Formula	Symmetry	Method	Optical polarizability [Å³ per formula unit]
ErVO2(SeO3)2	Aem2	ML-HSE06	19
NdLuSc2O6	Ibca	ML-HSE06	15
Sr3AsP	P21/c	ML-r²SCAN	27
C2PtO2	Immm	ML-HSE06	9
CdAl4P4Se	R3m	ML-r²SCAN	34
Y2GeO5 (yttrium oxyorthogermanate)	C2/c	ML-HSE06	12
orthorhombic perovskite TmRhO3	-	ML-HSE06	8
K6CdTe4	P63mc	ML-r2SCAN and r2SCAN+rVV10	52